These calculated values have been blurred a little, so none is exact

zinc-blende gallium arsenide, diffusion of the N_As-Va_As complex, q=+1 by approximate r²SCAN => migration energy (E_m) for three-dimensional transport 2.6 eV
wurtzite aluminum nitride, defect pair of substitutional magnesium on the aluminum site and substitutional zirconium on the aluminum site by approximate HSE => binding energy E_b (neutral defects, > 0 is attractive) 4.7 eV
CuAu-type InGaAs2, defect pair of substitutional silicon on the gallium site and a vacant gallium site, modeled as an ordered alloy by approximate HSE (remark: Si_Ga–v_Ga(-2) can rearrange into a lower defect; Si_Ga–v_Ga can rearrange into a lower defect) => (-/2-) CTL above the VBM 0.68 eV
cubic calcium fluoride, defect pair of substitutional sodium on the calcium site and a vacant calcium site by approximate HSE (remark: the host may rearrange around Na_Ca–v_Ca(0); the host may rearrange around v_Ca(0)) => binding energy E_b (Na_Ca× + Va_Ca× ⇌ (Na_Ca–Va_Ca)×, > 0 is attractive) 0.76 eV
m-hafnium oxide, defect pair of substitutional tungsten on the hafnium site and substitutional yttrium on the hafnium site by approximate HSE => (+/0) CTL above the VBM 3.18 eV
zinc-blende ZnS, vacant zinc site by approximate HSE (remark: the host may rearrange around v_Zn(+1)) => (+/0) CTL above the VBM -0.14 eV
β-gallium oxide, diffusion of the Mg_Ga-Va_Ga complex, q=-4 by approximate r²SCAN (remark: The guest and the vacancy have formal charges of one sign, so they may repel, and be kept together only by the definition) => ΔE_m ([0 1 0] direction) 1.78 eV
low quartz (silica), defect pair of substitutional boron on the silicon site and interstitial sodium by approximate HSE => binding energy E_b (B_Si′ + Na_i• ⇌ (B_Si–Na_i)×, > 0 is attractive) 1.44 eV
wurtzite gallium nitride, defect pair of substitutional boron on the gallium site and substitutional tin on the gallium site by approximate HSE => binding energy E_b (neutral defects, > 0 is attractive) -0.27 eV
cubic yttrium oxide, defect pair of substitutional fluorine on the oxygen site and substitutional fluorine on the oxygen site by approximate HSE => binding energy E_b (neutral defects, > 0 is attractive) 0.58 eV
corundum (alumina), defect pair of substitutional zirconium on the aluminum site and substitutional zirconium on the aluminum site by approximate HSE => (-/2-) CTL above the VBM 7.47 eV
zircon-type hafnium silicate, defect pair of substitutional phosphorus on the silicon site and interstitial hydrogen by approximate HSE (remark: some electrons of P_Si–H_i(-4) may be the host's own) => (2-/4-) CTL above the VBM 6.61 eV
ZrSiO4 (space group I41/amd), F on O's site next to a vacancy of Si by approximate HSE (remark: F_O–v_Si(+1) can rearrange into a lower defect; the host may rearrange around F_O–v_Si(+1); F_O–v_Si can rearrange into a lower defect; v_Si(0) can rearrange into a lower defect; the host may rearrange around v_Si(0); v_Si can rearrange into a lower defect) => binding energy E_b (F_O• + Va_Si× ⇌ (F_O–Va_Si)•, > 0 is attractive) 2.12 eV
monoclinic zirconia (space group P2_1/c, monoclinic), defect pair of the oxygen self-interstitial and the oxygen self-interstitial by approximate HSE (remark: O_i–O_i(0) is lower with its parts further apart) => (+/0) CTL above the VBM 1.43 eV
cubic indium oxide, defect pair of a vacant indium site and interstitial fluorine by approximate HSE (remark: v_In–F_i(-2) can rearrange into a lower defect; the host may rearrange around v_In–F_i(-2); v_In–F_i(-4) may not be converged; v_In–F_i can rearrange into a lower defect; at or just beyond a band edge in HSE06) => (2-/4-) CTL above the VBM 2.92 eV
4H-SiC (space group P63mc), Al on Si's site next to N on C's site by approximate HSE => binding energy E_b (Al_Si′ + N_C• ⇌ (Al_Si–N_C)×, > 0 is attractive) 1.17 eV
hexagonal lanthanum oxide, defect pair of substitutional germanium on the lanthanum site and a vacant oxygen site by approximate HSE => binding energy E_b (Fermi level at the host's own trapped hole's level, > 0 is attractive) 0.45 eV
wurtzite zinc oxide, P_i diffusion, q=+5 by approximate HSE (remark: r2SCAN's barrier changed by +0.45 eV from the smaller supercell to the larger, so it may not be converged in the cell's size; In r2SCAN another form that isn't compact lies up to 0.2 eV below the one that the barrier counts from) => migration energy (E_m) for three-dimensional transport 2.69 eV
diamond cubic silicon (space group Fd-3m, cubic), defect pair of tellurium on a lattice site and interstitial oxygen by approximate HSE => (2+/+) CTL above the VBM 0.51 eV
hexagonal boron nitride, Si_i diffusion, q=0, unpaired electrons: 2 by approximate r²SCAN => energy barrier for migration within the (0 0 1) plane 0.75 eV
diamond-cubic germanium (space group Fd-3m, cubic), defect pair of a monovacancy and interstitial hydrogen by approximate HSE => binding energy E_b (E_F at the CBM, > 0 is attractive) 1.47 eV
cuprite (cuprous oxide), defect pair of substitutional nitrogen on the oxygen site and a vacant oxygen site by approximate HSE => binding energy E_b (E_F at the CBM, > 0 is attractive) 0.19 eV
rutile GeO2 (space group P42/mnm), Al on Ge's site by approximate HSE => (0/-) CTL above the VBM 0.26 eV
cubic diamond (carbon), defect pair of phosphorus on a lattice site and sulfur on a lattice site by approximate HSE => binding energy E_b (P_C• + S_C× ⇌ (P_C–S_C)•, > 0 is attractive) -0.19 eV
rutile titanium dioxide, diffusion of the F_O-Va_O complex, q=+3 by approximate r²SCAN (remark: The guest and the vacancy have formal charges of one sign, so they may repel, and be kept together only by the definition) => migration energy (E_m) for three-dimensional transport 1.34 eV
HfZrO4 (space group Pc), Al on Zr's site next to C on O's site, an ordered alloy by approximate HSE => binding energy E_b (neutral defects, > 0 is attractive) 3.76 eV
zinc-blende indium phosphide (space group F-43m, cubic), defect pair of substitutional oxygen on the phosphorus site and substitutional selenium on the phosphorus site by approximate HSE (remark: the host may rearrange around O_P–Se_P(0)) => binding energy E_b (O_P× + Se_P• + e⁻ ⇌ (O_P–Se_P)×, > 0 is attractive) 0.66 eV
beta-silicon nitride (space group P6_3/m, hexagonal), defect pair of substitutional aluminum on the silicon site and interstitial hydrogen by approximate HSE => (0/2-) CTL above the VBM 4.38 eV
cubic scandium oxide, substitutional aluminum on the scandium site by approximate HSE => (0/-) CTL above the VBM 5.11 eV
monoclinic IGZO (space group P2/m, monoclinic), defect pair of substitutional nitrogen on the oxygen site and interstitial hydrogen, modeled as an ordered alloy by approximate HSE => binding energy E_b (neutral defects, > 0 is attractive) 2.16 eV
2H-molybdenum disulfide (space group P6_3/mmc, hexagonal), defect pair of substitutional fluorine on the sulfur site and substitutional selenium on the sulfur site by approximate HSE => binding energy E_b (F_S• + Se_S× ⇌ (F_S–Se_S)•, > 0 is attractive) -0.61 eV